Estimates from a network trained on simulations for possibly hypothetical materials (not calculations).

ML-r2SCAN predicts that Ta<sub>2</sub>NbVC<sub>2</sub> (P3m1) has a reflectance at 633 nm of 54 %. ML-r2SCAN gives HfCoF<sub>6</sub> (C2/m) an energy separation to the next conduction band of the same spin of 0.7 eV. ML-HSE06 gives CuCdGaS<sub>3</sub> (Cc) an estimated minimum direct band gap with spin-orbit coupling of 1.6 eV. ML-r2SCAN predicts that Hf<sub>3</sub>Pt<sub>3</sub>Ag<sub>2</sub> (Immm) has a C<sub>66</sub> of 85 GPa. ML-r2SCAN gives ScNi<sub>2</sub>Zn (Fm-3m) an imaginary dielectric function ε<sub>2</sub> (interband only) at 3 eV of 11. ML-r2SCAN gives dicobalt nitride (Cmmm) a d ln M/d ln V of 1.8. ML-r2SCAN with HSE06 band edges gives N on O's site in Ba2Ca(BO3)2 (C2/m) (in the growth that favours it most) (remark: further charges may be stable) a formation energy at the VBM for charge state 0 of 1.8 eV. ML-r2SCAN predicts that Sc<sub>6</sub>SnAs<sub>2</sub>Se<sub>3</sub> (C2/m) has a C<sub>12</sub> of 34 GPa. ML-r2SCAN+rVV10 gives LuBr3 (Cmcm) a vibrational Helmholtz free energy at 1000 K of -505 meV per atom. ML-r2SCAN gives TaW<sub>3</sub>Co<sub>4</sub> (Immm) an electronic DOS g(E<sub>F</sub>) of 0.58 per eV per atom. ML-r2SCAN gives SrFe2Ga2 (P4/nmm) a Fermi velocity v<sub>F</sub> (rms) of 3.5 ×10⁵ m/s. ML-r2SCAN+rVV10 with HSE06 band edges gives P63/mcm Hf5Ge3(10-10) on Fm-3m CaO(100) (remark: this method failed a lab check) a Schottky barrier Φ<sub>p</sub> of 4.5 eV. ML-r2SCAN+U gives AgNi<sub>2</sub>IrO<sub>6</sub> (R3) a V/N of 11 Å^3/atom. ML-r2SCAN predicts that La<sub>2</sub>CuGaO<sub>6</sub> (R-3) has an estimated volume deformation potential of the minimum direct band gap of -1.6 eV. ML-r2SCAN gives ZrV6Mn2 (C2/m) a C<sub>12</sub> of 105 GPa. ML-r2SCAN+rVV10 gives CsYS2 (R-3m) (at 300 K) a lattice thermal conductivity (k<sub>L</sub>) of 4 W m-1 K-1. ML-r2SCAN gives Rb<sub>2</sub>ReH<sub>9</sub> (P-62m) a conduction-band effective mass parallel to the ab plane of 4 m0. ML-r2SCAN+rVV10 shifted to the HSE06 gap gives KSr2P5 (Cmc21) an estimated absorption onset relative to the band gap of 0.27 eV. ML-r2SCAN+U shifted to the HSE06 gap gives Sn<sub>5</sub>Hf<sub>3</sub>O<sub>16</sub> (P-3) a refractive index at a wavelength of 589 nm of 2.0. ML-r2SCAN gives Ba<sub>2</sub>S<sub>3</sub> (I4<sub>1</sub>md) a mass density of 4.2 g cm⁻³. ML-r2SCAN predicts that W<sub>2</sub>RuSi (Immm) has a ρ × λ (best axis) of 9 ×10⁻¹⁶ Ω m². ML-r2SCAN gives Ba<sub>3</sub>P<sub>6</sub>O<sub>6</sub>N<sub>8</sub> (P-3) an average elastic wave velocity v<sub>m</sub> of 4.0 km s⁻¹. ML-r2SCAN predicts that Ca<sub>2</sub>TiO<sub>5</sub> (Pnma) (evaluated at temperature T = 300 K) has a frequency at which the normalised accumulated lattice thermal conductivity reaches 90% of 234 cm-1. ML-r2SCAN predicts that LuAlIn<sub>2</sub>B<sub>4</sub>O<sub>12</sub> (R32) (evaluated at temperature T = 300 K) has a frequency at which the normalised accumulated lattice thermal conductivity reaches 50% of 74 cm-1. ML-r2SCAN predicts that SrAu<sub>2</sub>SnPd (P4/nmm) has a C<sub>13</sub> of 78 GPa. ML-r2SCAN predicts that Sc2HfZn8 (C2/m) has an estimated SOC-corrected band gap of 0.0 eV. ML-r2SCAN gives W<sub>7</sub>N (I4/m) a cohesive energy E<sub>c</sub> including the spin-orbit interaction of 7.3 eV/atom. ML-r2SCAN gives SrSi<sub>2</sub>Al<sub>6</sub> (P4/mmm) a C<sub>abs</sub>/V of a small sphere in water (700–1350 nm) of 2.8 μm²/μm³. ML-r2SCAN shifted to the HSE06 gap predicts that K<sub>2</sub>Ba<sub>2</sub>(CO<sub>3</sub>)<sub>3</sub> (I2<sub>1</sub>3) has an Abbe coefficient of 63. ML-r2SCAN predicts that La<sub>2</sub>Ta<sub>2</sub>O<sub>5</sub>S<sub>2</sub> (I4/mmm) has a magnetic moment of 0.00 μ_B/atom. ML-r2SCAN, of the electrons alone, at long wavelengths predicts that scandium orthoniobate (P1) has a birefringence magnitude of 0.12. ML-r2SCAN+rVV10 with HSE06 band edges predicts that Pa-3 PtP2(100) on P-42m AgIn5Se8(001), fit 2 has an E<sub>c</sub>(film) - E<sub>c</sub>(substrate) of 0.7 eV.